Compound & Space group & Method & Energy of formation [eV/atom] \\
\hline
La$_3$BTe$_2$ & Immm & ML-r2SCAN+rVV10 & -1.24 \\
Ca12Mn3Al9Si10 & Fmmm & ML-r²SCAN & -0.43 \\
Zr$_3$Al$_2$Ga$_3$Ag$_3$Pt$_4$ & P6$_3$/mmc & ML-r²SCAN & -0.76 \\
alpha-indium(III) iodate & - & ML-r²SCAN & -0.57 \\